* La3MnNiGeRh3 (Pmmn): ML-r²SCAN Fermi velocity v_F (rms) 2.7 ×10⁵ m/s
* RhPdLa (Pnma, No. 62): ML-r²SCAN Fermi velocity v_F (rms) 3.6 ×10⁵ m/s
* Ga2Ta (P63/mmc, No. 194): ML-r²SCAN Fermi velocity v_F (rms) 5.2 ×10⁵ m/s
* SrRh2Si (Pmmn): ML-r²SCAN Fermi velocity v_F (rms) 4.6 ×10⁵ m/s
* Mn12YB6 (Cmc21, No. 36): ML-r²SCAN Fermi velocity v_F (rms) 1.3 ×10⁵ m/s
* Zn4Au2Y3 (C2/m, No. 12): ML-r²SCAN Fermi velocity v_F (rms) 5.4 ×10⁵ m/s
* SrV3 (Pm-3n, No. 223): ML-r²SCAN Fermi velocity v_F (rms) 1.9 ×10⁵ m/s
* PtNi2Cu9V (P3, No. 143): ML-r²SCAN Fermi velocity v_F (rms) 3.1 ×10⁵ m/s